Rough figures, taken from calculations and perturbed at random

- monoclinic HfO2, C substituting for O paired with a S atom occupying an O site: approximate HSE06 (remark: a level of C_O–S_O may be missing) binding energy (positive if they attract) (C_O(+1) + S_O(0) → C_O–S_O(+1)) 1.59 eV
- 4H-CSi, complex of a vanadium-for-Si substitution and a B-for-Si substitution: approximate HSE06 hybrid DFT binding energy (positive if they attract) (B_Si(-1) + vanadium_Si(-1) → B_Si–vanadium_Si(-2)) -0.24 eV